Estimated by a model fitted to DFT

Q: What does ML-r2SCAN give for Sb interstitial migration in corundum Al2O3 (net charge 0)?
A: The migration barrier is 1.62 eV.

Task: estimate the ML-HSE06 result for the complex formed by a Sc-on-Hf substitution and a Te-on-O substitution (Sc_{Hf}–Te_{O}) in monoclinic HfO2 in #14 (remark: shallow levels aren't counted).
Answer: E_c − ε(+/-) 3.33 eV